Properties predicted by machine learning for real and hypothetical materials (not simulated directly):

Task: estimate the ML-r2SCAN+rVV10 result for amorphous Bi12Se36Te52 (remark: a learned potential made the glass).
Answer: gravimetric density 5.57 g cm⁻³

Task: estimate the ML-r2SCAN+rVV10 result for a-Si₀.₄₈Ti₀.₄₆Ba₀.₀₆OxNy (N/(N+O) = 0.34) (remark: a learned potential made the glass).
Answer: gravimetric density 3.49 g cm⁻³

Task: estimate the ML-r²SCAN result for a-Co₆N₃₉Zr₅₅ (remark: a learned potential made the glass).
Answer: gravimetric density 6.55 g cm⁻³

Task: estimate the ML-r²SCAN result for Ca₁₆La₁₀Ti₆₈W₆ amorphous alloy (remark: a learned potential made the glass).
Answer: gravimetric density 4.66 g cm⁻³

Q: What does ML-r2SCAN+rVV10 give for a-Ge₁₉S₃₅Se₂₉Te₁₇ (remark: a learned potential made the glass)?
A: The gravimetric density is 3.81 g cm⁻³.

Task: estimate the ML-r2SCAN+rVV10 result for a-Al₀.₆₂K₀.₂₂Sr₀.₁Ca₀.₀₆O₁.₂ (remark: a learned potential made the glass).
Answer: gravimetric density 2.87 g cm⁻³

Task: estimate the ML-r2SCAN+rVV10 result for amorphous La79Hf17Cr4 oxide (remark: a learned potential made the glass).
Answer: gravimetric density 6.70 g cm⁻³

Task: estimate the ML-r²SCAN result for B₂₃Co₅₀Ta₇Zr₂₀ amorphous alloy (remark: a learned potential made the glass).
Answer: gravimetric density 8.57 g cm⁻³